Estimates for ideal, clean interfaces

Formula	Theory	Remark	Work of separation [J/m²]
Lu(10-10) (P6_3/mmc)/Ni2Ge(001) (Pnma) interface	surrogate r2SCAN+rVV10	-	4.2
CuGaSe2(101) (I-42d)/TiNiSn(110) (F-43m) interface	surrogate r2SCAN+rVV10	-	1.9
Fm-3m Th(100) on Cmc21 Si2N2O(110)	surrogate r2SCAN+rVV10	this method failed a lab check: work of separation	2.6
Hf(10-11) (P6_3/mmc)/TcP3(100) (Pnma) interface	surrogate r2SCAN+rVV10	this method failed a lab check: work of separation	3.9
YH2(111) (Fm-3m)/Li3P(10-10) (P6_3/mmc) interface	surrogate r2SCAN+rVV10	this method failed a lab check: work of separation	0.7
SrHg(110) (Pm-3m)/Sr2ZnN2(001) (I4/mmm) interface	surrogate r2SCAN+rVV10	this method failed a lab check: work of separation	0.9
V(110) (Im-3m)/Ag2BaS2(0001) (P-3m1) interface	surrogate r2SCAN+rVV10	this method failed a lab check: work of separation	2
Cu(001) on Sc2O3(110) (bixbyite structure)	surrogate r2SCAN+rVV10	this method failed a lab check: a work of adhesion's change between two substrates	1.2
Fm-3m Co(110) on Fm-3m Na2Te(111)	surrogate r2SCAN+rVV10	this method failed a lab check: work of separation	0.9
TiSi(210) (Pnma)/TaON(100) (P2_1/c) interface	surrogate r2SCAN+rVV10	this method failed a lab check: work of separation	1.8
NaHF2(01-12) (R-3m)/CdP2(110) (Pna2_1) interface	surrogate r2SCAN+rVV10	-	0.4
HfGeO4(001) (I4_1/a)/HfZrO4(001) (P2_1) [ferroelectric hafnia (100)] interface	surrogate r2SCAN+rVV10	-	3.5
B6P(10-11) (R-3m)/RbSmSe2(10-14) (R-3m) interface	surrogate r2SCAN+rVV10	-	1.2
Fd-3m ZnRh2O4(100) on P4/nmm PbClF(001)	surrogate r2SCAN+rVV10	-	1.1
HfB2(0001) (P6/mmm)/AlP(110) (F-43m) interface	surrogate r2SCAN+rVV10	this method failed a lab check: work of separation	3.1
RbBr(110) (Fm-3m)/KZnF3(100) (Pm-3m) interface	surrogate r2SCAN+rVV10	-	0.5
BaNiO3(10-10) (P6_3/mmc)/Ca2SnO4(010) (Pbam) interface	surrogate r2SCAN+rVV10	-	1.7
BaNbO3(100) (Pm-3m)/ScB2(10-11) (P6/mmm) interface	surrogate r2SCAN+rVV10	-	2.3
CoSi2(110) (Fm-3m)/CoF2(110) (P4_2/mnm) interface	surrogate r2SCAN+rVV10	this method failed a lab check: work of separation	1.2
Cmcm ZrSi(001) on Pmc21 AlInN2(100) [wurtzite (11-20)]	surrogate r2SCAN+rVV10	this method failed a lab check: work of separation	2.3
NiGe(011) (Pnma)/Cs2PtC2(11-20) (P-3m1) interface	surrogate r2SCAN+rVV10	this method failed a lab check: work of separation	1.1
Fm-3m Rh(110) on Pm-3m LaMg(110)	surrogate r2SCAN+rVV10	-	4.2
FeCo(110) (Pm-3m)/Si(111) (Fd-3m) interface	surrogate r2SCAN+rVV10	this method failed a lab check: work of separation	3.4
MnPd(110) (P4/mmm)/KZnF3(110) (Pm-3m) interface	surrogate r2SCAN+rVV10	this method failed a lab check: work of separation	1